These calculated values have been blurred a little, so none is exact

compound  symmetry  case  theory  binding energy for neutral pair from neutral constituents (positive = bound) [eV]
3C-SiC  F-43m  N on C's site next to O on C's site  approximate HSE06  -0.34